Estimates for ideal, clean interfaces

Task: estimate the surrogate r²SCAN+rVV10 result for K(110) in contact with corundum-type In2O3(01−12) (remark: this method failed a lab check: a work of adhesion's change between two substrates).
Answer: work of separation 0.96 J/m²

Task: estimate the surrogate r²SCAN+rVV10 result for Pb(001) in contact with HfSi2(111) (remark: this method has passed no lab check, and failed one on pairs that react).
Answer: work of separation 1.14 J/m²